Estimated by a model fitted to DFT

## α-Al2O3 (R-3c), C in place of one O atom paired with a N interstitial
estimated HSE06 results
binding energy (positive if they attract) (between neutral defects): 2.72 eV

## monoclinic HfO2, Be on Hf's site next to Nb on Hf's site
ML-predicted HSE06 results
binding energy (positive if they attract) (Be_Hf(-2) + Nb_Hf(-1) → Be_Hf–Nb_Hf(-3)): -0.22 eV

## rock-salt MgO, nearest-neighbour configuration of a single Na atom replacing Mg and Cu at a site normally held by Mg
ML-estimated HSE06 results
pair binding energy at total charge -1: 0.12 eV

## wurtzite GaN (P63mc), Cl_N-Mn_Ga pair
ML-HSE06 results
complex binding energy for total charge +2: 0.59 eV